Estimates, from a fitted model

# ML-estimated formation enthalpy [eV/atom]; ML-estimated thermal conductivity k [W/(m K)]; ML-estimated shear modulus [GPa]
ClHgI [Cmc2₁] is -0.53, 0.42, 6.0
Ag₂Ni is 0.13, 130, 39
Au₂Lu is -0.8, 59, 50
Br₃Tl is -0.58, 0.43, 5.7
AgFeO₈W₂ is -1.9, 2.0, 44
AgO₃ is 0.13, 5.4, 18
CuF₅NNaP is -2.2, 1.3, 13
In₃Zr₂ is -0.46, 17, 53
BiTe₄ is -0.09, 4.1, 15
Na2PdF6 is -2.2, 2.1, 17
CdRh₂ is -0.01, 27, 55
CaO₄Tb₂ is -3.7, 2.0, 64
BrErO is -3.3, 3.7, 27
La₀.₆Y₀.₄H₃ is -0.61, 3.6, 45
Cu₁₂Sb₄Se₁₃ is -0.25, 0.65, 12
MgNa₂O₂ is -2.1, 7.6, 45
CoFHO is -1.6, 3.3, 35
Zn2BH7 is -0.03, 2.2, 10
Ba0.4Ca0.6N3 is -0.32, 2.3, 23
Be3Te2 is -0.26, 12, 35
SrI2(H2O)2 is -1.4, 1.1, 10
RuAl₀.₁₉₇B₁.₇₇₃ is -0.34, 32, 150
Lu₄O₁₂Si₃ [I4̄3d] is -3.6, 5.3, 73
Ce₃P₁₁ is -0.9, 3.2, 39